Estimated by a model fitted to DFT

Q: What does ML-r2SCAN+rVV10 give for P6422 TaSi2(10-10) on R-3 TiNb3O6(10-11) (remark: this method failed a lab check: work of separation)?
A: The interface separation energy is 1.8 J m⁻².

Q: What does ML-r2SCAN+rVV10 give for Sr(111) on a Sr-terminated orthorhombic perovskite-type SrZrO3(010) substrate (remark: this method failed a lab check: a work of adhesion's change between two substrates)?
A: The work of interfacial separation per unit area is 0.7 J m⁻².

Task: estimate the ML-r2SCAN+rVV10 result for the B2 VTc(111)/cubic LaN(100) interface (remark: this method failed a lab check: work of separation).
Answer: interface separation energy 2.8 J m⁻²

Task: estimate the ML-r2SCAN+rVV10 result for the orthorhombic As2O5(100)/tetragonal AlInAs2(100) [zincblende (110)] interface.
Answer: interface separation energy 1.5 J m⁻²